However they are worded, all statements below give machine-learned estimates of the named method's results, not calculations or measurements. Some random noise has been added.

The complex binding energy (positive = bound) for neutral defects that ML-predicted HSE assigns to a complex of an interstitial platinum atom and an interstitial copper atom in zinc-blende ZnSe is 1.4 eV.
For the Br_O-Sn_Ga complex in monoclinic Ga2O3, we find the ML-predicted HSE E_b (neutral defects, > 0 is attractive) to be about 0.05 eV.
We consider Ir (111)/MgWO4 (010) (wolframite type) with a sheet density of 8.0e14 Cr atoms per cm² between film and substrate (remark: not checked against measurements), for which the ML-predicted r²SCAN relaxed work of separation (cost per unit area of detaching the film, with the impurity on the more favourable face) is 1.58 J m-2.
Our ML-predicted HSE estimate of the binding energy (positive if bound) for neutral defects for interstitial aluminum adjacent to interstitial sulfur in diamond (C) is 4.1 eV.
For a dopant-vacancy complex of composition S2V in elemental silicon-I with an extra Na atom between lattice sites attached, the interstitial detachment energy (cost of moving the added interstitial far from the cluster, all species neutral) expected from ML-predicted HSE is about 2.5 eV.
Evaluating the relaxed separation energy per unit area for Tl (0001) on MoSi2 (001) (molybdenum disilicide type) with 10.8 atoms/nm² of Ti between them (remark: this method has passed no lab check, and failed one on pairs that react) with ML-predicted r2SCAN+rVV10 gives about 2.3 J m-2.
Evaluating the binding energy of the complex (neutral defects, positive = bound) for the platinum interstitial adjacent to a zinc-site vacancy (Pt<sub>i</sub>–V<sub>Zn</sub>) in zinc-blende ZnTe with ML-predicted HSE gives 3.2 eV.
ML-predicted HSE pairing energy (isolated defects minus complex) for neutral pair from neutral constituents for a substitutional Na impurity at the Al site adjacent to a Fe interstitial in AlN: 5.6 eV.
Within the ML-predicted HSE approximation, the pair binding energy (neutral defects, positive means attraction) for interstitial B next to interstitial Mo in diamond-cubic Ge (Fd-3m) takes the value 2.1 eV.
